Surrogate-model predictions

With estimated HSE06, we obtain for a single La atom replacing Mg and Sc substituting for Mg on neighbouring sites in rock-salt MgO a binding energy for La_Mg(+1) + Sc_Mg(0) + e⁻ → La_Mg–Sc_Mg(0) of 0.62 eV.
Calculations on Zr on Sn's site next to interstitial vanadium (V, which isn't a vacancy) in α-SnO [P4/nmm] with ML-DFT-HSE06 yield a binding energy (positive if they attract) (Zr_Sn(0) + vanadium_i(+1) → Zr_Sn–vanadium_i(+1)) of 0.26 eV.
With ML-HSE06, we obtain for the Mo_Ga-Co_i complex in β-Ga2O3 a stabilization energy of the pair in Mo_Ga(0) + Co_i(+1) → Mo_Ga–Co_i(+1) of 0.12 eV.
With ML-HSE06, we obtain for the C_B-Si_B pair in cubic BN a binding energy of the neutral pair of 2.17 eV.
Calculations on Ru atom at an interstitial site in charge state +4 in Al2O3 [R-3c] (corundum) with estimated HSE06 yield a migration enthalpy of 4.46 eV.
Calculations on Na on Hf's site next to Nb on Hf's site in baddeleyite-type HfO2 with surrogate HSE06 yield a stabilization energy of the pair in Na_Hf(-3) + Nb_Hf(-1) → Na_Hf–Nb_Hf(-4) of -0.58 eV.
Calculations on a complex of Cl in place of one C atom and a Cl_C substitution in 3C-SiC with surrogate HSE06 yield a binding energy (positive if they attract) (Cl_C(+2) + Cl_C(+2) → Cl_C–Cl_C(+4)) of -0.93 eV.
With surrogate HSE06, we obtain for one F atom in an interstitial position and the Na_i defect on neighbouring sites in zinc-blende InP a pair binding energy at total charge 0 of 0.55 eV.
With ML-HSE06, we obtain for a complex of a Fe_Ce substitution and a missing oxygen atom in fluorite CeO2 (remark: shallow levels aren't counted) a transition level above valence band (0/-1) of 2.99 eV.
With estimated HSE06, we obtain for Zn on Si's site next to interstitial Cu in quartz (SiO2) [P3221] a defect-pair binding energy for Zn_Si(-2) + Cu_i(-1) → Zn_Si–Cu_i(-3) of -0.28 eV.
Calculations on Se on As's site next to a vacancy of As in zinc-blende GaAs with ML-HSE06 (remark: shallow levels aren't counted) yield an energy of the +2/0 transition above the valence band top of 0.48 eV.
With surrogate HSE06, we obtain for a complex of substitutional Sr on the Si sublattice and Ti substituting for Hf in HfSiO4 [I41/amd] (remark: shallow levels aren't counted) a -2/-3 level relative to the VBM of 4.88 eV.